Estimates, from a fitted model

Each compound, then its ML-estimated E_g [eV]
AgMgBr3 (R-3) is 3.9
Cu2ZnSn0.8Ge0.2S4 is 1.6
Rb2Mg0.8Cd0.2GeTe4 is 1.3
CePS4 is 2.7
BaCoNO is 0.75
Tl2H2C4SO2F2 is 3.2
CrCo(SbO3)2 is 2.1
Cs1.92K0.08AgBiBr6 is 2.1
SnSi0.08Ge2.92Te4 is 0.54
ScTlTe1.9Se0.1 is 0.62
MgLi2GeSe4 is 2.3
BaNb2O11V2 is 2.1
BiKO8Se3 is 3.6
Eu0.8Y0.2CrO3 is 1.9
Pb0.98Fe0.02O is 2.0
Ba3AuS4Cl is 2.2